# ML estimates for materials that may not exist

Calculations on BaFe2GeSe6 (No. 18) with ML-r²SCAN+SOC yield an α (VB spin splitting) of 0.1215 eV Å.

With ML-r²SCAN+SOC, we obtain for Rb4NiSb2S8 (P-1) an α (VB spin splitting) of 0.0000 eV Å.